# ML estimates for known or invented materials

With ML-r²SCAN+rVV10, we obtain for a Sb(0001)/Si-terminated La₂SiO₅(010) stack (remark: this method failed a lab check) a W_sep of 0.33 J/m^2.